Machine-learning estimates, not calculations

Task: estimate the ML-estimated HSE06 hybrid DFT result for the F_i-Mg_Sc complex in cubic scandium sesquioxide (Ia-3).
Answer: pair binding energy (positive = bound) for (Mg_Sc-F_i)⁰ from Mg_Sc⁰ + F_i⁰ 1.2 eV

Task: estimate the estimated HSE06 hybrid DFT result for the Si_Al-Li_Al complex in alpha-aluminum(III) oxide (R-3c).
Answer: pair binding energy (positive = bound) for (Li_Al-Si_Al)²⁺ from Li_Al⁺ + Si_Al⁺ 0.09 eV

Q: What does ML-HSE06 hybrid DFT give for Ti on Ge's site next to Y on Ge's site in α-quartz GeO2 (P3121)?
A: The pair binding energy (positive = bound) for neutral defects is 0.46 eV.

Q: What does ML-HSE06 hybrid DFT give for the H_i-Cu_Zr complex in zircon (ZrSiO4)?
A: The pair binding energy (positive = bound) for Fermi energy at mid-gap is 1.98 eV.

Q: What does ML-HSE06 hybrid DFT give for vanadium in an interstitial position complexed with a substitutional Bi impurity in diamond-cubic germanium (Fd-3m)?
A: The pair binding energy (positive = bound) for (Bi_Ge-vanadium_i)²⁺ from Bi_Ge⁺ + vanadium_i⁺ is -0.07 eV.

Task: estimate the estimated HSE06 hybrid DFT result for the Si_C-Se_C complex in diamond (carbon).
Answer: pair binding energy (positive = bound) for (Se_C-Si_C)²⁺ from Se_C²⁺ + Si_C⁰ -0.85 eV

Task: estimate the ML-predicted HSE06 hybrid DFT result for the Mg_Al-Li_Al complex in zinc-blende aluminium arsenide.
Answer: pair binding energy (positive = bound) for (Li_Al-Mg_Al)⁻ from Li_Al⁰ + Mg_Al⁻ 0.12 eV

Task: estimate the ML-predicted HSE06 hybrid DFT result for C on N's site next to interstitial K in wurtzite GaN (P63mc).
Answer: pair binding energy (positive = bound) for (C_N-K_i)⁺ from C_N⁰ + K_i⁺ 0.26 eV

Q: What does ML-estimated HSE06 hybrid DFT give for the Sn_Zn-Ge_In complex in InGaZnO4 (indium gallium zinc oxide) (P2/m) (ordered alloy phase)?
A: The pair binding energy (positive = bound) for (Ge_In-Sn_Zn)²⁺ from Ge_In⁺ + Sn_Zn⁺ is -0.3 eV.

Q: What does surrogate HSE06 hybrid DFT give for the K_i-V_O complex in alpha-quartz silicon(IV) oxide (P3221)?
A: The pair binding energy (positive = bound) for (V_O-K_i)³⁺ from V_O²⁺ + K_i⁺ is -1.18 eV.

Task: estimate the ML-predicted HSE06 hybrid DFT result for the Si_Al-K_Al complex in wurtzite aluminium nitride (P63mc).
Answer: pair binding energy (positive = bound) for (K_Al-Si_Al)⁻ from K_Al²⁻ + Si_Al⁺ 1.31 eV

Task: estimate the ML-estimated HSE06 hybrid DFT result for F on N's site next to Mo on Si's site in Si2N2O (Cmc21).
Answer: pair binding energy (positive = bound) for Fermi energy at the conduction band edge 0.04 eV

Task: estimate the ML-estimated HSE06 hybrid DFT result for the O_i-Cd_La complex in hexagonal lanthanum sesquioxide (P-3m1).
Answer: pair binding energy (positive = bound) for Fermi energy at the conduction band edge -0.26 eV

Task: estimate the ML-HSE06 hybrid DFT result for the Li_i-N_F complex in CaF2 (calcium difluoride) (Fm-3m).
Answer: pair binding energy (positive = bound) for (N_F-Li_i)⁻ from N_F²⁻ + Li_i⁺ 1.86 eV

Q: What does ML-predicted HSE06 hybrid DFT give for Ge on Mg's site next to a vacancy of O in MgO (Fm-3m)?
A: The pair binding energy (positive = bound) for (Ge_Mg-V_O)⁴⁺ from Ge_Mg²⁺ + V_O²⁺ is -1.61 eV.

Task: estimate the ML-predicted HSE06 hybrid DFT result for the N_i-Li_Hf complex in monoclinic hafnium(IV) oxide.
Answer: pair binding energy (positive = bound) for (Li_Hf-N_i)⁴⁻ from Li_Hf³⁻ + N_i⁻ -0.21 eV

Task: estimate the ML-estimated HSE06 hybrid DFT result for the Ti_Hf-As_Hf complex in HfZrO4 (hafnium zirconate) (Pc) (ordered alloy phase).
Answer: pair binding energy (positive = bound) for (As_Hf-Ti_Hf)²⁺ from As_Hf⁺ + Ti_Hf⁺ 0.28 eV

Q: What does ML-estimated HSE06 hybrid DFT give for the Ga_i-F_i complex in β-gallium sesquioxide (C2/m)?
A: The pair binding energy (positive = bound) for (F_i-Ga_i)⁰ from F_i⁻ + Ga_i⁺ is 0.88 eV.

Q: What does surrogate HSE06 hybrid DFT give for the F_i-S_O complex in cubic diindium trioxide?
A: The pair binding energy (positive = bound) for Fermi level at the host's own trapped hole's level is 1.41 eV.

Q: What does ML-estimated HSE06 hybrid DFT give for the Sb_C-Au_C complex in 4H-carborundum?
A: The pair binding energy (positive = bound) for (Au_C-Sb_C)⁰ from Au_C⁻ + Sb_C⁺ is 0.86 eV.

Q: What does estimated HSE06 hybrid DFT give for Cu on Ga's site next to interstitial Mn in zinc-blende GaAs (F-43m)?
A: The pair binding energy (positive = bound) for neutral defects is 2.12 eV.

Task: estimate the surrogate HSE06 hybrid DFT result for the Mn_i-Ag_Zr complex in monoclinic zirconium(IV) oxide.
Answer: pair binding energy (positive = bound) for (Ag_Zr-Mn_i)⁻ from Ag_Zr³⁻ + Mn_i²⁺ 2.18 eV

Task: estimate the ML-predicted HSE06 hybrid DFT result for the Li_i-F_O complex in rutile (titanium(IV) oxide).
Answer: pair binding energy (positive = bound) for (F_O-Li_i)⁺ from F_O⁰ + Li_i⁺ -0.08 eV

Task: estimate the ML-HSE06 hybrid DFT result for the S_P-Ga_P complex in zinc-blende indium monophosphide.
Answer: pair binding energy (positive = bound) for Fermi energy at mid-gap 0.26 eV

Q: What does surrogate HSE06 hybrid DFT give for the H_i-F_i complex in c-boron nitride?
A: The pair binding energy (positive = bound) for Fermi energy at the valence band edge is 0.13 eV.

Task: estimate the ML-estimated HSE06 hybrid DFT result for the C_Ge-As_Si complex in zinc-blende SiGe (F-43m) (ordered alloy phase).
Answer: pair binding energy (positive = bound) for (As_Si-C_Ge)⁰ from As_Si⁺ + C_Ge⁰ + e⁻ 0.16 eV

Q: What does ML-HSE06 hybrid DFT give for vanadium in an interstitial position complexed with a F-for-O substitution in B4 zinc monoxide?
A: The pair binding energy (positive = bound) for Fermi energy at the valence band edge is -1.48 eV.

Task: estimate the ML-HSE06 hybrid DFT result for interstitial Cr next to interstitial H in β-Si3N4 (P63/m).
Answer: pair binding energy (positive = bound) for (Cr_i-H_i)⁰ from Cr_i⁺ + H_i⁻ 1.86 eV

Task: estimate the ML-estimated HSE06 hybrid DFT result for the Fe_i-C_S complex in 2H-moly disulfide (P63/mmc).
Answer: pair binding energy (positive = bound) for Fermi energy at mid-gap 1.92 eV

Q: What does ML-estimated HSE06 hybrid DFT give for the Zr_Be-Sb_Be complex in wurtzite beryllium monoxide?
A: The pair binding energy (positive = bound) for (Sb_Be-Zr_Be)³⁺ from Sb_Be⁺ + Zr_Be²⁺ is -1.12 eV.

Q: What does surrogate HSE06 hybrid DFT give for the V_Zn-Al_Zn complex in zinc-blende ZnTe?
A: The pair binding energy (positive = bound) for Fermi energy at the conduction band edge is 0.72 eV.

Q: What does surrogate HSE06 hybrid DFT give for the Ti_Ce-F_O complex in cubic ceric oxide?
A: The pair binding energy (positive = bound) for (F_O-Ti_Ce)²⁺ from F_O⁺ + Ti_Ce⁺ is 0.23 eV.